* Ru3 Sc2 Sn3 Y4 (space group No. 63): ML-GGA-PBEsol B$_{0}$ 93 GPa
* Mg7GaSi8Ir2W (space group R3m): ML-r2SCAN meta-GGA B$_{0}$ 109 GPa